Machine-learning estimates, not calculations

[ML-r2SCAN+rVV10] YAg(111) covered by Tm(0001): work of interfacial separation = 2.46 J m⁻²
[ML-r2SCAN+rVV10] LaOF(101) covered by LaPb₃(110) (remark: this method failed a lab check: work of separation): work of interfacial separation = 0.9 J m⁻²
[ML-r2SCAN+rVV10] Al(001) in contact with SiC(101̄0) (4H type) (remark: this method failed its lab check): work of separation (WoS) = 2.95 J m⁻²
[ML-r2SCAN+rVV10] InS(101) covered by Ir₄Si₅(001) (remark: this method failed a lab check: work of separation): work of interfacial separation = 1.77 J m⁻²